ML-r2SCAN predicts that VRhPtIr [I-4m2, #119] has a minimum Drude plasma frequency over polarization directions of 4.83 eV.
ML-r2SCAN gives DyPtGa [P-62m, #189] a minimum Drude plasma frequency over polarization directions of 3.40 eV.
ML-r2SCAN gives LaPt2GaGe [P4/nmm] a minimum Drude plasma frequency over polarization directions of 2.81 eV.
ML-r2SCAN gives Sn3Pd16RuAu12 [I4/mmm, #139] a minimum Drude plasma frequency over polarization directions of 3.25 eV.
ML-r2SCAN predicts that Ti4OC [I4_1md, #109] has a minimum Drude plasma frequency over polarization directions of 2.22 eV.
ML-r2SCAN predicts that Y6C2PS3 [C2/m, #12] has a minimum Drude plasma frequency over polarization directions of 3.05 eV.
ML-r2SCAN predicts that CeCoGa [C2/m, #12] has a minimum Drude plasma frequency over polarization directions of 1.75 eV.
ML-r2SCAN gives In2PtZn6 [Pmmn, #59] a minimum Drude plasma frequency over polarization directions of 5.50 eV.
ML-r2SCAN predicts that MgPdP [P4/nmm, #129] has a minimum Drude plasma frequency over polarization directions of 3.62 eV.
ML-r2SCAN predicts that Pd3CuTa2 [P-3m1, #164] has a minimum Drude plasma frequency over polarization directions of 2.80 eV.
ML-r2SCAN predicts that YHf4Sc2InN2 [I4/m, #87] has a minimum Drude plasma frequency over polarization directions of 2.31 eV.
ML-r2SCAN predicts that Al3In9Ga6Ni8B2 [P4/nmm, #129] has a minimum Drude plasma frequency over polarization directions of 3.42 eV.
ML-r2SCAN+rVV10 gives Zn2Ni4Te12Pd7 [R3m, #160] a minimum Drude plasma frequency over polarization directions of 2.30 eV.
ML-r2SCAN predicts that Ca4Ni2Sn5 [P2/m, #10] has a minimum Drude plasma frequency over polarization directions of 2.99 eV.
ML-r2SCAN gives CaGa3Si15Ag3Ge2 [R-3m] a minimum Drude plasma frequency over polarization directions of 1.05 eV.
ML-r2SCAN+rVV10 gives Na6GaGe2 [Imm2, #44] a minimum Drude plasma frequency over polarization directions of 1.05 eV.
ML-r2SCAN gives Ca2GaBiN [P4/mmm, #123] a minimum Drude plasma frequency over polarization directions of 2.35 eV.
ML-r2SCAN predicts that AlMn2 [P6/mmm] has a minimum Drude plasma frequency over polarization directions of 3.67 eV.
ML-r2SCAN+rVV10 gives La4SeAu2Sb8 [P4/mbm] a minimum Drude plasma frequency over polarization directions of 1.31 eV.
ML-r2SCAN gives Sr2YLa [P4mm, #99] a minimum Drude plasma frequency over polarization directions of 1.12 eV.
ML-r2SCAN predicts that La2RhZn16 [R3m, #160] has a minimum Drude plasma frequency over polarization directions of 2.95 eV.
ML-r2SCAN gives Sc3Pd2NiIn3 [P-62m, #189] a minimum Drude plasma frequency over polarization directions of 2.94 eV.
ML-r2SCAN predicts that Sc3Zn2CdAg3 [P-62m, #189] has a minimum Drude plasma frequency over polarization directions of 3.15 eV.
ML-r2SCAN predicts that SrCu2Si2 [I4/mmm, #139] has a minimum Drude plasma frequency over polarization directions of 5.53 eV.
ML-r2SCAN predicts that CaPdTl2 [Cmcm, #63] has a minimum Drude plasma frequency over polarization directions of 4.45 eV.
ML-r2SCAN gives CaCrZn2 [C2/c, #15] a minimum Drude plasma frequency over polarization directions of 2.11 eV.
ML-r2SCAN gives In2Ga7Te [Cmmm, #65] a minimum Drude plasma frequency over polarization directions of 4.62 eV.
ML-r2SCAN gives La5RhGa2 [C222_1, #20] a minimum Drude plasma frequency over polarization directions of 1.68 eV.
ML-r2SCAN+rVV10 predicts that LiIn2Ag2Cl6 [P4/mmm, #123] has a minimum Drude plasma frequency over polarization directions of 0.90 eV.
ML-r2SCAN gives LaNi2Zn [Pmmn] a minimum Drude plasma frequency over polarization directions of 2.45 eV.
ML-r2SCAN predicts that Sc2Ni12Si7 [P-6] has a minimum Drude plasma frequency over polarization directions of 1.88 eV.
ML-r2SCAN gives Mg2Ag7 [Cmcm] a minimum Drude plasma frequency over polarization directions of 6.94 eV.